ML-r2SCAN meta-GGA predicts that Zr2Pd2In (P4/mbm) has a highest plasma frequency of 5.19 eV.
ML-r2SCAN meta-GGA gives Eu3MgPd8 (R3m) a resistivity times mean free path along best axis of 18.5 ×10⁻¹⁶ Ω m².
ML-r2SCAN meta-GGA gives Hf4VAu3 (P4/mmm) a permittivity at 633 nm (ε2) of 14.2.
ML-r2SCAN meta-GGA predicts that CaAg2Zn2 (I4/mmm) has an interband ε2 (0.75 eV) of 45.4.
ML-r2SCAN meta-GGA predicts that Sn4SbAsS2 (P2/m) has a longitudinal sound speed of 3.96 km/s.
ML-r2SCAN meta-GGA gives Hf5TaGe4 (P4/m) a bulk over shear modulus of 1.61.
ML-r²SCAN+U predicts that MoZrO4 (C2/m) has a vibrational free energy (200 K) of 58.8 meV/atom.
ML-r2SCAN meta-GGA gives Ba2Co2Si2P (P-1) a Young's modulus of 86 GPa.
ML-r²SCAN+rVV10 gives Ca2C (R-3m) a sunlight absorbed by an opaque piece of 47.2 %.
ML-r2SCAN meta-GGA predicts that Zr4C2PS (P-6m2) has a volume of 15.6 Å³ per atom.
ML-r2SCAN meta-GGA predicts that Sc4Ta2In3Ga3Ru4 (C2/m) has a unscreened plasma energy of free electrons of 2.42 eV.
ML-r²SCAN+U predicts that MgOsF6 (P-31c) (at 300 K) has a tunnelling percent of conductivity of 7.5.